Compound, Space group, System, Method, Remark, Result
Pt-Eu-Fe compound PtEuFe, Amm2, -, ML-r²SCAN, -, E_f -0.6 eV per atom
Rb₂CN₂(0 0 1) surface, C2/m, -, ML-r2SCAN+rVV10, -, specific surface energy 0.3 J m-2
Au₄Ag₃Cu₂Ga₄La₆, Immm, -, ML-r²SCAN, -, E_f -0.6 eV per atom
Lu₂CSe(10-14) surface, R-3m, -, ML-r²SCAN, -, work function 3.7 eV
cubic LaPb₃ (100) covered by bcc Nb (110), -, -, ML-r2SCAN+rVV10, this method failed a lab check, work of separation W_sep 2.6 J m-2
Fr₂H₂Se(0 1 0) surface, C2/c, -, ML-r2SCAN+rVV10, -, ionization potential 3.7 eV
RbH, Fm-3m, Zn on Rb's site, ML-r2SCAN+rVV10 with HSE06 band edges, further charges may be stable, (+/0) level relative to the valence band maximum 2.9 eV
Ra17Ca9MnO27, P3m1, -, ML-PBE0, -, estimated band gap 3.5 eV
amorphous Si54Al24N22 oxide, -, -, ML-r2SCAN+rVV10, a learned potential made the glass, formation energy per atom (E_form) -2.7 eV per atom
Ti₂SiC MAX phase(0001) surface, -, -, ML-r²SCAN, -, work function 4.8 eV
VOCl₂, Cc, -, ML-r2SCAN+U, -, shear modulus 15 GPa
Mn, P4₁32, isolated Ge solute atom, ML-r²SCAN, -, impurity solution energy relative to its pure element -0.6 eV
actinium niobium oxide (AcNbO₄), R-3m, -, ML-r2SCAN+rVV10, -, estimated band gap 4.6 eV
C15 PrMg₂ (110)/Fe₂SiS₃ (010) [Cc] contact, -, -, ML-r2SCAN+rVV10 with HSE06 band edges, this method failed a lab check; 4f levels left out, n-type SBH 0.7 eV
monoclinic HfO₂ (10-1) covered by rhombohedral RbLuSe₂ (0001), -, -, ML-r2SCAN+rVV10, this method failed a lab check, work of separation W_sep 0.3 J m-2
scandium tin telluride (Sc₄SnTe₈), F-43m, -, ML-r2SCAN+rVV10, without LO-TO splitting, highest-frequency Γ mode without LO–TO splitting 245 cm^-1